ML estimates (not calculations):

According to ML-r²SCAN+rVV10, amorphous (P2O5)0.414(ZnO)0.438(Al2O3)0.117(Lu2O3)0.031 (remark: a learned potential made the glass) has a density (d) of 3.3 g cm⁻³.

According to ML-r2SCAN, a neutral lead vacancy (VPb) in orthorhombic Pd4Au3Pb [Fmmm, no. 69] (Pb-rich) has a formation energy E_f of 1.7 eV.

According to ML-r2SCAN, orthorhombic Sc2NbSb2Ir2 [Pmma, no. 51] has a plasma frequency ωp of 2.6 eV.

At the ML-HSE06 level, gadolinium at the zinc position (GdZn) in hexagonal zinc monoselenide (ZnSe) [P6_3mc, no. 186] (remark: further charges may be stable; 4f levels left out) shows a transition level ε(0/+) measured from the VBM of 2.5 eV.